This document contains no calculations or measurements, only machine-learned estimates of what each named method would give. Some random noise has been added.

Note on zinc (0001) bonded to V-terminated trivanadium silicide (111) with an amount of O equivalent to 0.43 ML in between (remark: not checked against measurements): relaxed interfacial work of separation with ML-r²SCAN is about 0.61 J m⁻².
Estimated relaxed film-substrate work of separation for platinum (111)/O-terminated PtCoO₂ (0001) with 1/4 ML of Cr between film and substrate (remark: not checked against measurements) (ML-r²SCAN): about 1.5 J m⁻².
Modelling calcium (111) on scandium oxide (110) with 13.2 atoms/nm² of Cl where the two meet (remark: not checked against measurements) with ML-r²SCAN, one finds that the relaxed interfacial work of separation is 0.89 J m⁻².
Estimated relaxed work of adhesion for the CuZn (110)/magnesium oxide (110) stack with Mn at a dose of 1.1e15 cm^-2 between the layers (remark: not checked against measurements) (ML-r²SCAN): 2.4 J m⁻².
The ML-r²SCAN data give the work of separation for silver (001) in contact with titanium carbide (001) across an interface containing 12.1 atoms/nm² of Mn (remark: not checked against measurements) as about 2.52 J m⁻².
For a system consisting of a layer of rhodium (111) on a substrate of molybdenum mononitride (101̄1) with 14.0 atoms/nm² of S sandwiched between them (remark: not checked against measurements), the ML-r²SCAN interfacial work of separation (both surfaces relaxed, impurity retained by the one that binds it more strongly) is about 1.65 J m⁻².
This section concerns copper (111) deposited over 6.2e14 atoms/cm² of F on lanthanum gallate (100) (remark: this method failed a lab check: a work of adhesion's change between two substrates), whose work of separation (relaxed separated slabs minus the joined interface, per unit area, with the impurity on its preferred side) in ML-r2SCAN+rVV10 is 1.97 J m⁻².
Checked the ML-r²SCAN work of adhesion (energy per area to part the interface into relaxed surfaces, leaving the impurity where the energy is lower) for Ti-terminated titanium silicon carbide (0001) coated with titanium nitride (001), with B at a dose of 7.2e14 cm^-2 at the boundary (remark: not checked against measurements) and got about 3.1 J m⁻².
If ML-r²SCAN is used for a layer of gold (001) on a substrate of lithium tantalate (101̄0) with 12.8 Al atoms per square nanometre sandwiched between them (remark: not checked against measurements), the resulting impurity-modified work of separation is about 1.2 J m⁻².
For the rhenium (0001)-on-aluminum nitride (112̄0) interface carrying an amount of Mg equivalent to 1/2 ML (remark: not checked against measurements), ML-r²SCAN gives the relaxed work of separation (cost per unit area of detaching the film, with the impurity on the more favourable face) as 1.81 J m⁻².
Q: What is the ML-r²SCAN work of separation (relaxed separated slabs minus the joined interface, per unit area, with the impurity on its preferred side) for magnesium (0001)/titanium carbide (001) with O at an areal density of 11.7 nm^-2 between film and substrate (remark: not checked against measurements)? A: about 0.4 J m⁻².
Estimated relaxed work of adhesion for cobalt (0001) deposited over 0.14 ML of Cl on calcium fluoride (111) (remark: this method failed a lab check: a work of adhesion's change between two substrates) (ML-r2SCAN+rVV10): 0.3 J m⁻².
Next is nickel (111) on yttrium orthosilicate (1̄11) with Zr impurities at 7.9e14 cm⁻² trapped beneath the film (remark: this method failed a lab check: a work of adhesion's change between two substrates), where ML-r2SCAN+rVV10 puts the relaxed film-substrate work of separation at 1.98 J m⁻².
The ML-r²SCAN result for the interfacial work of separation (both surfaces relaxed, impurity retained by the one that binds it more strongly) of ruthenium aluminide (110) on yttrium orthoaluminate (100) with a sheet density of 2.6e14 N atoms per cm² where the two meet (remark: not checked against measurements) is 1.32 J m⁻².
